Estimates for ideal, clean interfaces

With estimated r²SCAN+rVV10, we obtain for Fd-3m LaNi2(100) on Pnma PtGe(001) a work of separation of 2.97 J/m².

Calculations on Fm-3m Pt(111) on C2/m As2Te3(001) with estimated r²SCAN+rVV10 (remark: this method failed a lab check: work of separation) yield a work of separation of 2.06 J/m².

Calculations on P4_2/mnm TaO2(110) on Pm-3m VIr3(111) with estimated r²SCAN+rVV10 yield a work of separation of 2.31 J/m².

Calculations on Cmcm YGe(001) on Pnnm FeP2(010) with estimated r²SCAN+rVV10 (remark: this method failed a lab check: work of separation) yield a work of separation of 1.81 J/m².